Estimates, from a fitted model

For each compound: ML-estimated forbidden gap [eV]; ML-estimated volume per atom [Å³]
Ti0.85V0.15O2, 2.2 10.63
CuZn2Ga0.05In0.95Se4, 1.4 23.4
MnPbO4, 1.4 11.29
Ba4InAgWO8, 2.4 16.71
Ca0.13Sn0.87In2S4, 1.7 22.8
In0.84S0.1Te0.9, 0.71 31.5
Ca4As2I3, 2.1 32.0
KBa2Ta3O10 (P4/mmm, tetragonal), 3.7 14.76
BeZn3Ga4S10, 3.6 19.72
O4H19Cs19Cd7N4Se19, 2.4 26.3
BiTeBr0.3I0.7, 0.49 36.2
SrHf2PbO6, 4.0 13.87
ZnSe0.44Te0.56, 2.2 25.4
KRb3Mo1.2W0.8O8, 4.6 19.31
HgIn2SnP4, 0.9 25.0
Dy2MnO5, 2.0 12.49